Surrogate-model predictions

With surrogate HSE06, we obtain for Mg on Hf's site next to S on O's site in HfO2 (space group Pca21) (remark: shallow levels aren't counted) a transition level above valence band (+2/0) of 2.15 eV.